| crystal | symmetry | theory | result |
|---|---|---|---|
| GaAs(100) covered by Pd3P | - | ML-r²SCAN | interface energy 0.64 J/m² |
| F8Mg3Rb2 | C2/m, No. 12 | ML-r²SCAN | mean electron effective mass 0.55 m_e |